ML-DFT (r2SCAN) predicts that a (102) slab of tantalum tungsten nitride (TaW4N5) (space group #119) has a work function Φ of 4.5 eV.
ML-r2SCAN+rVV10 predicts that potassium vanadium arsenide (K2VAs2) (space group #72) has a predicted band gap of 0.1 eV.
an ML model of a learned potential gives amorphous Ge29Sb7Ga17Te47 a mass per unit volume of 5.3 g/cm³.
ML-r2SCAN+rVV10 with HSE06 band edges predicts that Cd(0001) on top of Y2SiO5(−111) (X2 oxyorthosilicate type) has an n-SBH of 2.8 eV.
ML-DFT (r2SCAN) predicts that a B1 N2 O4 Rb2 Y3(0001) slab (space group #166) (from the bulk band edges) has an ionization potential (IP) of 1.7 eV.
ML-hybrid DFT (HSE06) gives a sulfur vacancy (V_S) in silver cadmium tin sulfide (Ag2CdSnS4) (space group #121) (remark: further charges may be stable) an E(0/+1) - E_VBM of 0.3 eV.
ML-DFT (r2SCAN) gives In7CuFeO8 (space group F-43m) a predicted band gap of 0.0 eV.
ML-r2SCAN+rVV10 predicts that Ca1 H1 I1 Se1 (space group #186) has a conduction-band effective mass of 0.8 m0.